# ML estimates for possibly hypothetical materials (not first-principles results)

Formula  Space group  System  Theory  Result
C<sub>10</sub>H<sub>12</sub>N<sub>2</sub>O<sub>6</sub>S<sub>2</sub>  P2<sub>1</sub>/c  -  ML-r²SCAN+rVV10  effective mass of holes 7.1 m0
LaGa  Pm-3m  -  ML-PBEsol  modulus of rigidity 27.2 GPa
Hf<sub>5</sub>Ga<sub>3</sub> on an InGaP<sub>2</sub>(110) substrate  -  -  ML-r2SCAN  interfacial energy γ -0.25 J/m^2
CrTiSi  Pnma  (112) surface  an ML model of the study of adsorption in HSE06 (starting from r²SCAN+rVV10's structures)  DFT-HSE06 adsorption energy of atomic oxygen -2.43 eV
NbP<sub>2</sub>Se<sub>8</sub>  P-4n2  -  ML-r2SCAN  ε<sub>∞</sub> 6.25
Cs<sub>3</sub>Mg<sub>3</sub>Sc<sub>2</sub>Mn<sub>2</sub>Sb<sub>3</sub>S<sub>17</sub>  I4/mcm  -  ML-r²SCAN+rVV10  effective mass of holes 9.0 m0
PtTe<sub>2</sub> on a SiGe(001) substrate  -  -  ML-r2SCAN  interfacial energy γ 0.51 J/m^2
CoOs(NH<sub>3</sub>)<sub>6</sub>(OCN)<sub>6</sub>  P-1  -  ML-r²SCAN+rVV10  estimated energy gap 1.23 eV